Estimated by a model fitted to DFT

* zinc blende ZnSe (F-43m, No. 216), Zn-vacancy-assisted migration of Zn-site Be, doubly negative: ML-r2SCAN migration barrier 1.49 eV
* monoclinic zirconia (P21/c, No. 14), complex formed by substitutional Mn on the Zr site and substitutional Sc on the Zr site: ML-estimated HSE06 (remark: shallow levels aren't counted) (2−/3−) thermodynamic transition level above the valence band edge 3.1 eV